Surrogate-model predictions

m-hafnium dioxide, N–K defect pair (N_i–K_i) by surrogate hybrid DFT (HSE06) -> binding energy of the complex (Fermi level at the host's own trapped hole's level, energy cost of separating the pair) -0.22 eV